Estimated by a model fitted to DFT

Compound; Theory; Remark; Work of separation [J/m²]
trigonal BaZnO₂(101̄2) on a cubic CdS(110) substrate; ML-r²SCAN+rVV10; -; 1.2
orthorhombic V₃B₄(110) on a cubic SiC₂N₄(100) substrate; ML-r²SCAN+rVV10; this method failed a lab check: work of separation; 1.7
tetragonal V₃B₂(110) on a perovskite Ti₃AlC(110) substrate; ML-r²SCAN+rVV10; -; 5.5
rhombohedral Ni₃C(011̄2) on a cubic AuZn(100) substrate; ML-r²SCAN+rVV10; -; 3.7
B2 TbMg(111) on a fcc Co(111) substrate; ML-r²SCAN+rVV10; -; 3
tetragonal Sr₂ZnN₂(001) on a trigonal SrMg₂As₂(101̄1) substrate; ML-r²SCAN+rVV10; -; 0.7
cubic MgPd(110) on an orthorhombic ZrPtGe(100) substrate; ML-r²SCAN+rVV10; -; 2.8
rutile RuO₂(100) on a cubic Li₃Sb(111) substrate; ML-r²SCAN+rVV10; this method failed a lab check: work of separation; 1.6
L12 CuAu₃(110) on a tetragonal Cu₂WS₄(001) substrate; ML-r²SCAN+rVV10; this method failed a lab check: work of separation; 0.9
Pnnm CuSe2(010) on Fm-3m NaBr(110); ML-r²SCAN+rVV10; this method failed a lab check: work of separation; 0.2
Mo(110) on V2C(110) (ζ-Fe2N structure); ML-r²SCAN+rVV10; this method has passed no lab check, and failed one on pairs that react; 4.7
P-3m1 Sb2Te(0001) on P-3c1 Mg4Nb2O9(0001); ML-r²SCAN+rVV10; this method failed a lab check: work of separation; 0.4
hexagonal Co(0001) on a perovskite YScO₃(100) substrate; ML-r²SCAN+rVV10; this method failed a lab check: work of separation; 1.5
cubic Rb₂TeCl₆(111) on a fluorite ThO₂(111) substrate; ML-r²SCAN+rVV10; -; 0.5
orthorhombic As₂O₅(101) on a tetragonal SrAu₂O₄(110) substrate; ML-r²SCAN+rVV10; -; 1.5
P-421m BaTe3(100) on P4mm BaTiO3(110); ML-r²SCAN+rVV10; -; 0.3
Cmcm TiSi2(021) on I4/mmm MoSi2(001); ML-r²SCAN+rVV10; -; 2.5
P63/mmc Ti(0001) on P4/mmm FePt(001); ML-r²SCAN+rVV10; -; 6.2
orthorhombic Ir₂Si(100) on a fcc Al(100) substrate; ML-r²SCAN+rVV10; -; 4.9
cubic SrTl(100) on a cubic SrTiO₃(110) substrate; ML-r²SCAN+rVV10; this method failed a lab check: work of separation; 1.2
trigonal Ag₂F(011̄1) on a zircon-type CaCrO₄(110) substrate; ML-r²SCAN+rVV10; this method failed a lab check: work of separation; 0.8
cubic Li₃Sb(111) on a cubic InSb(111)A substrate; ML-r²SCAN+rVV10; -; 1.1
cubic NiAl(110) on a rock-salt KF(100) substrate; ML-r²SCAN+rVV10; this method failed a lab check: work of separation; 0.4
tetragonal NbTe₄(111) on a fcc Au(100) substrate; ML-r²SCAN+rVV10; -; 1.3